Learned estimates of DFT results (not first-principles results)

With ML-r2SCAN, we obtain for tetragonal KBaNa2Au [P4/mmm] a predicted energy gap of 0.00 eV. With ML-r2SCAN, we obtain for orthorhombic ScTi3Zn4 [Immm] an intraband plasma frequency of 2.29 eV. With ML-r2SCAN, we obtain for monoclinic TaAl2Ge [C2/m] a formation energy per atom of -0.14 eV per atom. Calculations on trigonal YHfBO5 [P31] with ML-r2SCAN yield a static relative permittivity of 15.9. Calculations on amorphous Ti73Si16Al11 oxynitride with 31% N with ML-r2SCAN (remark: a learned potential made the glass) yield a predicted electronic gap counting tail states of 2.03 eV. With ML-r²SCAN+rVV10 with HSE06 band edges, we obtain for Al3Sc(111)/rock salt-type KBr(110) an n-type barrier height of 2.11 eV. Calculations on Nb2Se3(10-1)/InGaO3(11-20) with ML-r²SCAN+rVV10 with HSE06 band edges (remark: this method failed a lab check) yield an n-type barrier height of 0.50 eV. Calculations on Rb migration by the vacancy mechanism in Cs2RbCoCl6 [Immm] (charge: 1, path: the easiest) with ML-r²SCAN+U+rVV10 on a learned potential's paths yield a diffusion energy barrier of 0.96 eV. Calculations on tetragonal Sc5AlGaCuAu5 [P4/mmm] with ML-r2SCAN yield a predicted energy gap of 0.00 eV. With an ML model of a dielectric-dependent hybrid+SOC, we obtain for AgNbO3/PbZrO3 on KNbO3(001) (remark: this method failed a lab check) a CBM of PbZrO3 relative to AgNbO3 of 0.97 eV. With ML-r²SCAN+rVV10, we obtain for amorphous Ga39Sn32Sb29 oxide (remark: a learned potential made the glass) an E_form of -1.78 eV per atom. With ML-r2SCAN, we obtain for tetragonal LiBaMgRuSi [P4/nmm] a shear modulus μ of 20.1 GPa. With ML-r²SCAN+rVV10, we obtain for orthorhombic C7H16N2O [P21212] a valence-band hole effective mass of 11.1 m_0. Calculations on Cu8Mg4Sn4SbTe15 [Cm] with ML-HSEsol yield a predicted energy gap of 0.00 eV. With ML-r2SCAN, we obtain for AlCu2AgP2Se8 [P3] a r2SCAN-BTE orientationally averaged lattice thermal conductivity at 300 K in the isotopically pure limit of 0.60 W m⁻¹ K⁻¹. Calculations on orthorhombic LiEr2Ag3Te5 [Cmcm] with ML-r²SCAN+rVV10 (remark: without LO-TO splitting) yield an ω_max(Γ) of 232 cm-1.